Machine-learning estimates, not calculations

At the ML-r²SCAN+rVV10 level, hexagonal NiAs(10-10) on a cubic ZnSe(110) substrate (remark: this method failed a lab check: work of separation) shows a work of separation of 0.39 J/m².

At the ML-r²SCAN+rVV10 level, Im-3m K(100) on P-4m2 Si3Ge(112) [diamond structure (110)] (remark: this method failed a lab check: work of separation) shows a work of separation of 1.27 J/m².

At the ML-r²SCAN+rVV10 level, cubic LuS(100) on a rhombohedral Ni3S2(10-11) substrate shows a work of separation of 1.8 J/m².

According to ML-r²SCAN+rVV10, B2 TbMg(100) on a tetragonal CuAlSe2(110) substrate (remark: this method failed a lab check: work of separation) has a work of separation of 2.24 J/m².

At the ML-r²SCAN+rVV10 level, R3m MoS2(0001) on Fm-3m Li2S(110) shows a work of separation of 0.25 J/m².

According to ML-r²SCAN+rVV10, Fm-3m Ag(111) on Pm-3m NbIr3(111) has a work of separation of 3.37 J/m².

According to ML-r²SCAN+rVV10, Fm-3m Pt(100) on P4/nmm SrTiN2(001) (remark: this method failed a lab check: work of separation) has a work of separation of 2.16 J/m².

According to ML-r²SCAN+rVV10, cubic ScPt(110) on a fcc Ag(111) substrate has a work of separation of 2.19 J/m².

According to ML-r²SCAN+rVV10, monoclinic CuAl(001) on a tetragonal BiOF(001) substrate (remark: this method failed a lab check: work of separation) has a work of separation of 1.5 J/m².

According to ML-r²SCAN+rVV10, Pnma Pt2Ge3(201) on P4/mbm Nb3Si2(100) has a work of separation of 3.3 J/m².

At the ML-r²SCAN+rVV10 level, orthorhombic CoGe2(111) on a trigonal ThCu2P2(10-11) substrate (remark: this method failed a lab check: work of separation) shows a work of separation of 1.38 J/m².

According to ML-r²SCAN+rVV10, cubic HoTe(100) on a rhombohedral Ba2PCl(10-14) substrate (remark: this method failed a lab check: work of separation) has a work of separation of 0.67 J/m².